Rough figures, taken from calculations and perturbed at random

With approximate DFT-HSE06, we obtain for the (Hf_In–H_i) defect complex in bixbyite In2O3 a pair binding energy ((Hf_In-H_i)²⁺ from Hf_In⁺ + H_i⁺, positive if bound) of -0.39 eV.
With approximate DFT-HSE06, we obtain for the (Sn_Si–Co_i) defect complex in diamond cubic Si [Fd-3m, No. 227] a pair binding energy ((Sn_Si-Co_i)⁺ from Sn_Si⁰ + Co_i⁺, positive if bound) of 0.16 eV.
With approximate DFT-HSE06, we obtain for the (Vac_B–Vac_N) defect complex in zinc-blende BN (remark: v_N can rearrange into a lower defect) a pair binding energy (EF at the VBM, positive if bound) of 2.64 eV.
With approximate DFT-HSE06, we obtain for Zn on Ga's site next to interstitial H in zinc-blende GaAs [F-43m] a pair binding energy (neutral pair from neutral constituents, positive if bound) of 2.29 eV.
With approximate DFT-HSE06, we obtain for F on O's site next to Nb on Ti's site in anatase TiO2 [I41/amd] a pair binding energy ((F_O-Nb_Ti)²⁺ from F_O⁺ + Nb_Ti⁺, positive if bound) of -0.36 eV.
Calculations on N on O's site next to W on Hf's site in HfZrO4 [Pc] (an ordered alloy) with approximate DFT-HSE06 (remark: the host may rearrange around N_O–W_Hf(+7); N_O–W_Hf(+7) may not be converged; the host may rearrange around N_O(+5); N_O(+5) may not be converged; a level of N_O–W_Hf may be missing) yield a pair binding energy ((N_O-W_Hf)⁷⁺ from N_O⁵⁺ + W_Hf²⁺, positive if bound) of -1.06 eV.
With approximate DFT-HSE06, we obtain for N on O's site next to Si on Ga's site in beta-Ga2O3 [C2/m] a pair binding energy ((N_O-Si_Ga)⁺ from N_O⁰ + Si_Ga⁺, positive if bound) of -0.02 eV.
With approximate DFT-HSE06, we obtain for the (Al_Ge–Sb_Ge) defect complex in rutile GeO2 [P42/mnm, No. 136] a pair binding energy ((Al_Ge-Sb_Ge)⁰ from Al_Ge⁻ + Sb_Ge⁺, positive if bound) of 0.44 eV.
With approximate DFT-HSE06, we obtain for the (Si_Zr–Ta_Zr) defect complex in monoclinic ZrO2 (remark: some electrons of Si_Zr–Ta_Zr(-2) may be the host's own; some electrons of Si_Zr(-2) may be the host's own) a pair binding energy ((Si_Zr-Ta_Zr)²⁻ from Si_Zr²⁻ + Ta_Zr⁰, positive if bound) of 0.71 eV.
With approximate DFT-HSE06, we obtain for As on Si's site next to Zr on Si's site in α-quartz SiO2 [P3221] a pair binding energy (neutral pair from neutral constituents, positive if bound) of 1.08 eV.
With approximate DFT-HSE06, we obtain for the (Nb_Hf–Y_Hf) defect complex in monoclinic HfO2 a pair binding energy ((Nb_Hf-Y_Hf)⁻ from Nb_Hf⁰ + Y_Hf⁻, positive if bound) of 0 eV.
Calculations on the (N_S–Re_Mo) defect complex in 2H-MoS2 [P63/mmc, No. 194] with approximate DFT-HSE06 (remark: the donor level of Re_Mo is probably too deep) yield a pair binding energy (neutral pair from neutral constituents, positive if bound) of 1.37 eV.
Calculations on C on Al's site next to N on O's site in alpha-Al2O3 [R-3c] with approximate DFT-HSE06 yield a pair binding energy ((C_Al-N_O)²⁻ from C_Al⁻ + N_O⁻, positive if bound) of 2.09 eV.
Calculations on the (F_O–Si_Y) defect complex in bixbyite Y2O3 with approximate DFT-HSE06 yield a pair binding energy ((F_O-Si_Y)⁻ from F_O⁰ + Si_Y⁻, positive if bound) of 0.87 eV.
With approximate DFT-HSE06, we obtain for F on O's site next to La on Hf's site in HfSiO4 [I41/amd] (remark: the host may rearrange around F_O–La_Hf(-2); the host may rearrange around F_O(-1)) a pair binding energy ((F_O-La_Hf)²⁻ from F_O⁻ + La_Hf⁻, positive if bound) of -0.14 eV.
Calculations on the (O_S–Vac_W) defect complex in 2H-WS2 [P63/mmc, No. 194] with approximate DFT-HSE06 yield a pair binding energy ((O_S-Vac_W)⁰ from O_S⁰ + Vac_W⁰, positive if bound) of 0.15 eV.
With approximate DFT-HSE06, we obtain for the (Vac_Ge–H_i) defect complex in diamond-cubic Ge [Fd-3m, No. 227] a pair binding energy ((Vac_Ge-H_i)⁰ from Vac_Ge⁻ + H_i⁺, positive if bound) of 1.6 eV.
Calculations on the (As_C–Si_C) defect complex in C [Fd-3m, No. 227] with approximate DFT-HSE06 yield a pair binding energy ((As_C-Si_C)⁺ from As_C⁺ + Si_C⁰, positive if bound) of -2.49 eV.
With approximate DFT-HSE06, we obtain for the (F_O–Ga_Sn) defect complex in tetragonal rutile SnO2 a pair binding energy (EF at midgap, positive if bound) of 0.69 eV.
Calculations on P on Si's site next to a vacancy of Zr in ZrSiO4 [I41/amd] with approximate DFT-HSE06 (remark: P_Si–v_Zr can rearrange into a lower defect; v_Zr(-4) may not be converged) yield a pair binding energy ((P_Si-Vac_Zr)³⁻ from P_Si⁺ + Vac_Zr⁴⁻, positive if bound) of 1.37 eV.
Calculations on P on Si's site next to a vacancy of C in 4H-SiC [P63mc] with approximate DFT-HSE06 yield a pair binding energy ((P_Si-Vac_C)⁻ from P_Si⁺ + Vac_C²⁻, positive if bound) of 2.28 eV.
Calculations on the (Mn_Ga–O_N) defect complex in α-GaN with approximate DFT-HSE06 yield a pair binding energy (neutral pair from neutral constituents, positive if bound) of 2.66 eV.
With approximate DFT-HSE06, we obtain for Hf on In's site next to a vacancy of Ga in InGaZnO4 [P2/m] (an ordered alloy) (remark: Hf_In–v_Ga can rearrange into a lower defect; the host may rearrange around v_Ga(0); v_Ga can rearrange into a lower defect) a pair binding energy (neutral pair from neutral constituents, positive if bound) of 1.73 eV.
With approximate DFT-HSE06, we obtain for the (Vac_O–H_i) defect complex in cubic Sc2O3 [Ia-3, No. 206] (remark: the atom fills the vacancy) a pair binding energy (EF at midgap, positive if bound) of 0.99 eV.